{"formula": "Hf3InGa4Fe2", "sg": "P4/mmm", "xc": "ML-r2SCAN", "elastic constant C33 [GPa]": 176}
{"formula": "YAg2Ga2", "sg": "P4/nmm, tetragonal", "xc": "ML-r2SCAN", "elastic constant C33 [GPa]": 117}
{"formula": "LaRh2Mg2N", "sg": "I4/mmm, tetragonal", "xc": "ML-r2SCAN", "elastic constant C33 [GPa]": 173}
{"formula": "RhPt3Ge4", "sg": "Pm", "xc": "ML-r2SCAN", "elastic constant C33 [GPa]": 246}
{"formula": "Y7Al4GaFe8", "sg": "Pnc2", "xc": "ML-r2SCAN", "elastic constant C33 [GPa]": 135}
{"formula": "Pd2TaGa", "sg": "P-6m2, hexagonal", "xc": "ML-r2SCAN", "elastic constant C33 [GPa]": 301}
{"formula": "YAg2Ge2", "sg": "I4/mmm, tetragonal", "xc": "ML-r2SCAN", "elastic constant C33 [GPa]": 159}
{"formula": "Ce3TiInFe3Pt4", "sg": "P1, triclinic", "xc": "ML-r2SCAN", "elastic constant C33 [GPa]": 153}
{"formula": "LaGe", "sg": "Cmcm, orthorhombic", "xc": "ML-r2SCAN", "elastic constant C33 [GPa]": 121}
{"formula": "LiPdCrO4", "sg": "Imma", "xc": "ML-r2SCAN+U", "elastic constant C33 [GPa]": 207}
{"formula": "BaAl6PdAu3", "sg": "P1, triclinic", "xc": "ML-r2SCAN", "elastic constant C33 [GPa]": 144}
{"formula": "Rb2ZnS2", "sg": "Ibam, orthorhombic", "xc": "ML-r2SCAN+rVV10", "elastic constant C33 [GPa]": 62}
{"formula": "Na5Re2Ag5N8", "sg": "R-3m, rhombohedral", "xc": "ML-r2SCAN", "elastic constant C33 [GPa]": 94}
{"formula": "tetragonal PtO", "xc": "ML-r2SCAN", "elastic constant C33 [GPa]": 353}
{"formula": "K3RbScCo3Se8", "sg": "C2/c, monoclinic", "xc": "ML-r2SCAN+rVV10", "elastic constant C33 [GPa]": 45}
{"formula": "Ni2TiPd", "sg": "P4/mmm, tetragonal", "xc": "ML-r2SCAN", "elastic constant C33 [GPa]": 306}
{"formula": "Dy2Cu12Ga5", "sg": "R-3m, rhombohedral", "xc": "ML-r2SCAN", "elastic constant C33 [GPa]": 218}
{"formula": "Mg3Hg2Pt6Se2S9", "sg": "Immm", "xc": "ML-r2SCAN", "elastic constant C33 [GPa]": 108}
{"formula": "MoNb2S", "sg": "C2/m", "xc": "ML-r2SCAN", "elastic constant C33 [GPa]": 298}
{"formula": "Al2Fe18Ni6O", "sg": "R-3m, rhombohedral", "xc": "ML-r2SCAN", "elastic constant C33 [GPa]": 313}
{"formula": "Ba2Zn(BO3)2", "sg": "C2/m, monoclinic", "xc": "ML-r2SCAN", "elastic constant C33 [GPa]": 118}
{"formula": "InGaAs", "sg": "Imm2", "xc": "ML-r2SCAN+rVV10", "elastic constant C33 [GPa]": 94}
{"formula": "TiCo2H4", "sg": "Immm, orthorhombic", "xc": "ML-r2SCAN", "elastic constant C33 [GPa]": 281}
{"formula": "ZrMn2Au", "sg": "I4/mmm", "xc": "ML-r2SCAN", "elastic constant C33 [GPa]": 165}
{"formula": "Hf2SnO2", "sg": "I4/mmm, tetragonal", "xc": "ML-r2SCAN+U", "elastic constant C33 [GPa]": 204}
{"formula": "CaNi3AuZn", "sg": "P2/m, monoclinic", "xc": "ML-r2SCAN", "elastic constant C33 [GPa]": 220}
{"formula": "Sr2RhTaO6", "sg": "P21/c, monoclinic", "xc": "ML-r2SCAN", "elastic constant C33 [GPa]": 309}
{"formula": "Ge2CuAl", "sg": "P4/mmm", "xc": "ML-r2SCAN", "elastic constant C33 [GPa]": 135}
{"formula": "DyTi2Ga4", "sg": "I4/mmm", "xc": "ML-r2SCAN", "elastic constant C33 [GPa]": 192}
{"formula": "BaZn2MgAl", "sg": "I4mm", "xc": "ML-r2SCAN", "elastic constant C33 [GPa]": 56}
{"formula": "La2Au3ZnGa4", "sg": "P-4m2, tetragonal", "xc": "ML-r2SCAN", "elastic constant C33 [GPa]": 135}
{"formula": "Sc4Ti2MnZnN2", "sg": "P-4m2", "xc": "ML-r2SCAN", "elastic constant C33 [GPa]": 214}